Estimates, from a fitted model

ML-estimated bandgap [eV]
Ti2Zn3Fe7O16, 1.87
CuHgAsS3 (C2/c), 1.58
Li5Ga0.97Al0.03Se4, 3.18
Na2O0.98Cl0.02, 3.42
CoI1.94Br0.06O6, 3.54
La2CoTi0.2Hf0.8O6, 2.03
Mg2.4Zn0.6SbN, 0.95
TaGa2MoO6 (C2/c), 1.59
SnS1.9Se0.1 (P-3m1), 2.07
La2.95Y0.05Si6N11, 4.18
Ni9W5Pb6O30, 2.50
TlNd0.2La0.8Te2, 1.15
Ca3Fe2O5F2, 2.39
TbFeAgTe3, 0.46
Ba2PdSi3, 0.41
Ba0.6Sr0.4LiF3, 10.30
Fe0.1Zn0.9CuO2, 2.05
Na4GeS4, 3.31
Ni2Ga5.6Al0.4H4O13, 4.01
Al0.15B0.85As, 1.78
BaPd(ClO3)4 (P1), 2.74
KGaTe2, 1.65
Al0.45Cd0.38Sb0.62Te0.55, 1.22
Cs3V2F9, 2.84
La3SrTiB3O12, 3.77
MnCo2IrO8, 0.40
Cu3NbS3.89Se0.11, 2.56
RbCdPAs, 1.11
V1.6La0.4Br3, 2.37
Cs3ErP2 (C2/c), 1.38
FeSn2(ON)6, 2.71
SrCu3Zr4O12, 2.05